# Surrogate-model predictions for possibly hypothetical materials (not calculations)

ML-r2SCAN+rVV10 gives brookite-structured TiO₂(001) covered by Sb(0001) (remark: this method failed a lab check) a work of separation of 0.3 J/m^2.

ML-r2SCAN+rVV10 predicts that MoB₂(101̄4) covered by Sb(0001) (remark: this method failed a lab check) has a work of separation of 1.2 J/m^2.

ML-r2SCAN+rVV10 gives Hf-terminated SrHfO₃(010) covered by Sc(0001) (remark: this method failed a lab check) a work of separation of 2.1 J/m^2.

ML-r2SCAN+rVV10 predicts that MoN(0001) covered by Ta(110) (remark: this method failed a lab check) has a work of separation of 5.5 J/m^2.

ML-r2SCAN+rVV10 gives Ag(111) on VSi-ended V3Si(001) (A15 structure) (remark: this method failed a lab check) a work of separation of 2.6 J/m^2.

ML-r2SCAN+rVV10 predicts that MoO₂(100) covered by Mg(0001) (remark: this method failed a lab check) has a work of separation of 1.9 J/m^2.

ML-r2SCAN+rVV10 gives YAlO₃(100) covered by Sb(0001) (remark: this method failed a lab check) a work of separation of 0.4 J/m^2.

ML-r2SCAN+rVV10 gives YSi(111) covered by Ir(111) (remark: this method failed a lab check) a work of separation of 3.9 J/m^2.

ML-r2SCAN+rVV10 gives NbSi₂(112̄1) covered by Pd(111) (remark: this method failed a lab check) a work of separation of 4.4 J/m^2.

ML-r2SCAN+rVV10 predicts that α-cristobalite-structured SiO₂(101) covered by CoAl(110) (remark: this method failed a lab check) has a work of separation of 0.2 J/m^2.

ML-r2SCAN+rVV10 predicts that Rh(001) on TaN(11−20) (ε-TaN structure) (remark: this method failed a lab check) has a work of separation of 3.4 J/m^2.

ML-r2SCAN+rVV10 predicts that Mo₂N(101) covered by Li(110) (remark: this method failed a lab check) has a work of separation of 2.4 J/m^2.

ML-r2SCAN+rVV10 gives Ir(001) on Pd2Si(10−11) (Fe2P structure) (remark: this method failed a lab check) a work of separation of 3.9 J/m^2.

ML-r2SCAN+rVV10 predicts that Hf-terminated SrHfO₃(010) covered by RuAl(110) (remark: this method failed a lab check) has a work of separation of 1.5 J/m^2.

ML-r2SCAN+rVV10 predicts that AlF₃(101̄0) covered by Pb(111) (remark: this method failed a lab check) has a work of separation of 0.2 J/m^2.

ML-r2SCAN+rVV10 gives MoB₂(101̄4) covered by W(110) (remark: this method failed a lab check) a work of separation of 4.8 J/m^2.

ML-r2SCAN+rVV10 gives C-terminated MoC(0001) covered by Al(001) (remark: this method failed a lab check) a work of separation of 5.4 J/m^2.

ML-r2SCAN+rVV10 predicts that Ta₃N₅(011) covered by Au(001) (remark: this method failed a lab check) has a work of separation of 1.1 J/m^2.

ML-r2SCAN+rVV10 gives Pd(001) on Ta2C(01−11) (anti-CdI2 structure) (remark: this method failed a lab check) a work of separation of 4.6 J/m^2.

ML-r2SCAN+rVV10 predicts that BAs(110) covered by W(110) (remark: this method failed a lab check) has a work of separation of 3.3 J/m^2.

ML-r2SCAN+rVV10 predicts that CaSnO₃(001) covered by Nb(110) (remark: this method failed a lab check) has a work of separation of 3.7 J/m^2.

ML-r2SCAN+rVV10 gives BeO(112̄0) covered by Tl(0001) (remark: this method failed a lab check) a work of separation of 0.3 J/m^2.

ML-r2SCAN+rVV10 predicts that Sc(0001) on N-ended TaN(11−21) (ε-TaN structure) (remark: this method failed a lab check) has a work of separation of 4.3 J/m^2.

ML-r2SCAN+rVV10 predicts that ZnO(112̄0) covered by Ni(111) (remark: this method failed a lab check) has a work of separation of 1.7 J/m^2.